Estimates for ideal, clean interfaces

the Pt(100)/Rh<sub>2</sub>P(100) interface was studied in ML-estimated r2SCAN+rVV10, where its work of interfacial separation equals 5 J/m^2.
the MgB<sub>2</sub>(10-11)/Ti<sub>5</sub>Si<sub>3</sub>(10-11) interface was studied in ML-estimated r2SCAN+rVV10, where its work of interfacial separation equals 3.1 J/m^2.
Within ML-estimated r2SCAN+rVV10, Fm-3m HfC(100) on I4/mmm In(001) is found to have a work of interfacial separation of 1.6 J/m^2.
the BaMoO<sub>3</sub>(100)/Zr(0001) interface was studied in ML-estimated r2SCAN+rVV10, where its work of interfacial separation equals 3.7 J/m^2.
Within ML-estimated r2SCAN+rVV10, the Nb<sub>3</sub>Te<sub>4</sub>(10-10)/LuNbO<sub>4</sub>(010) interface (remark: this method failed a lab check: work of separation) is found to have a work of interfacial separation of 0.8 J/m^2.
Within ML-estimated r2SCAN+rVV10, the ZrTe<sub>3</sub>(10-1)/PdTe(10-10) interface is found to have a work of interfacial separation of 0.6 J/m^2.
Within ML-estimated r2SCAN+rVV10, a CuAu(101)/VN(001) stack (remark: this method has passed no lab check, and failed one on pairs that react) is found to have a work of separation (WoS) of 1.5 J/m^2.